| Crystal | Symmetry | Method | Result |
|---|---|---|---|
| NbHfB | #129 | ML-DFT-r2SCAN | resistivity times mean free path along worst axis 20.9 ×10⁻¹⁶ Ω m² |
| Ni3GeF4 | #5 | ML-DFT-HSE06 | estimated least direct gap 1.57 eV |
| SrGe2O5 | #5 | ML-DFT-r2SCAN | largest longitudinal e 0.95 C/m² |
| Ba2AuZn3Ga4 | P-4m2 | ML-DFT-r2SCAN | daylight through a 10 nm film 28.8 % |
| HfZrZnFePd | #1 | ML-DFT-r2SCAN | net magnetic moment 0.001 μB per atom |
| SiGeS4 | P-3m1 | ML-r2SCAN and r2SCAN+rVV10 | birefringence 0.518 |
| PtSnGe | #160 | ML-DFT-r2SCAN | states at the Fermi level 0.357 per eV per atom |
| Cu4HfTe4 | #121 | ML-DFT-r2SCAN | Poisson ratio 0.281 |